Machine-learning estimates for known or invented materials.

SnSeS [R3m], S antisite on the Sn site
functional: ML-r2SCAN+rVV10 with HSE06 band edges
remark: further charges may be stable
transition level above valence band (0/-1): 1.50 eV

ZnGeO3 [R3c], neutral Zn vacancy, Zn-rich
functional: ML-DFT-r2SCAN
formation energy: 6.20 eV

CaHfO3/LaAl0.25Sc0.75O3 heterostructure, (001) orientation, at the in-plane lattice constant of LaScO3
functional: an ML model of a dielectric-dependent hybrid + spin-orbit coupling
remark: this method failed a lab check
hole barrier from the first layer into the second: -0.51 eV

Y2In in contact with AlN(000-1)
functional: ML-r2SCAN with HSE06 band edges
remark: this method failed a lab check
electron barrier: 2.21 eV